Formula & Space group & Method & 13 component of the elastic stiffness tensor in Voigt notation [GPa] \\
\hline
FeCoY$_{2}$Ge$_{4}$ & #38 & ML-DFT (r2SCAN) & 72 \\